Estimates, from a fitted model

# ML-estimated energy of formation [eV/atom]; ML-estimated Debye temperature θ_D [K]
YRhS3 is -1.42, 349
MnFe5P is -0.21, 414
AgS2Tl is -0.19, 169
K2Ni3 is 0.09, 192
Sr0.96Eu0.04S2 is -1.68, 285
OPt2 is -0.12, 219
NIO2Cl2 (Pca21) is -0.10, 154
Na6PBrO5 is -2.19, 392